These notes report only estimates from a machine-learned model of what the named methods would give, not calculations or measurements. Some random noise has been added.

Note that the ML-r2SCAN dopant segregation energy (best interface site relative to the semiconductor interior, negative if the interface is preferred) for a substitutional N atom in the interfacial region of La3Se4/Ge(001) (remark: an idealized interface) is -2.80 eV.
Modelling the Ti_i defect in the interfacial region of amorphous Tb2O3/Si(001) (remark: an idealized interface; a learned potential made the glass) with ML-r2SCAN, one finds that the interface segregation energy (lowest-energy interface site minus semiconductor bulk site) is -3.7 eV.
Note that the ML-r2SCAN interface segregation energy (lowest-energy interface site minus semiconductor bulk site) for an interstitial Cr atom at the junction of ScSi and Si(111) (remark: an idealized interface) is -1.44 eV.
Method: ML-r2SCAN; property: dopant segregation energy (best interface site relative to the semiconductor interior, negative if the interface is preferred); structure: Bi substituting for Si at the BaGe6/Si(110) interface (remark: an idealized interface); value: about -1.7 eV.
This section concerns Nb at an interstitial site at the interface of Ga on Si(001) (remark: an idealized interface), whose segregation energy per dopant atom in ML-r2SCAN is -1.9 eV.
The ML-r2SCAN functional places the interface segregation energy (lowest-energy interface site minus semiconductor bulk site) for the Zn_Ge substitutional defect at the interface of amorphous Al2Si2O7 on Ge(001) (remark: an idealized interface; a learned potential made the glass) at -1.8 eV.
For P substituting for Si located at the Si(001)/Sb (arsenic type) boundary (remark: an idealized interface), we find the ML-r2SCAN segregation energy (best interface site versus semiconductor bulk, negative values favour pile-up) to be -0.3 eV.
Question: For Bi on Si(111) with interstitial Sc at the interface (remark: an idealized interface), what is the interface segregation energy (lowest-energy interface site minus semiconductor bulk site) in ML-r2SCAN? Answer: -1.7 eV.
For the segregation energy per atom (most stable interface position minus a position inside the semiconductor) for Be on a host lattice site at the plane of contact between amorphous Y0.8Ta0.2O1.7 and SiGe3(001) (remark: an idealized interface; a learned potential made the glass), the ML-r2SCAN value is -0.2 eV.
For the segregation energy (best interface site versus semiconductor bulk, negative values favour pile-up) of a single Al atom replacing Si sitting between the IrGe film and the Si(111) surface (remark: an idealized interface), ML-r2SCAN yields -1.22 eV.
Going by ML-r2SCAN, the segregation energy per atom (most stable interface position minus a position inside the semiconductor) for the C interstitial at the NbPt2/SiGe(110) interface (remark: an idealized interface) should be about -1.5 eV.
Note on the Ge-on-Si substitution where NbCo2Ga (relaxed from COD 1524143) meets Si(001) (remark: an idealized interface): segregation energy (negative when the best interface site is more stable than a site inside the semiconductor) with ML-r2SCAN is about -1.3 eV.
The dopant segregation energy obtained with ML-r2SCAN for N substituting for Si at an interface site in the amorphous Y2Zr2O7/Si3Ge(001) stack (remark: an idealized interface; a learned potential made the glass) is -1.6 eV.
The short answer is that the ML-r2SCAN segregation energy for an interstitial N atom sitting between the Co (hcp) film and the SiGe(110) surface (remark: an idealized interface) is -0.78 eV.
The ML-r2SCAN functional places the segregation energy for Se at a site normally held by Si at the plane of contact between AuCu and Si(001) (remark: an idealized interface) at about -1.9 eV.
